## amorphous Sb60Ta40 oxide
ML-HSE06 results
remark: a learned potential made the glass
estimated gap with tail states: 3.93 eV

## UAuRbSeS$_{2}$ (space group Pnc2)
ML-HSE06 results
estimated band gap: 1.86 eV